Approximate values from a learned model for possibly hypothetical materials (not first-principles results)

ML-r2SCAN+rVV10 run on amorphous Hf54Zr26Ge20 oxide (remark: a learned potential made the glass) finished: elastic modulus (E) = 129 GPa